TeAs2 (P4/nmm); ML-r2SCAN; shear modulus of elasticity 18.9 GPa
MoIr in contact with SiGe (110); ML-r²SCAN with HSE06 band edges (remark: this method failed a lab check); Schottky barrier Φn 0.72 eV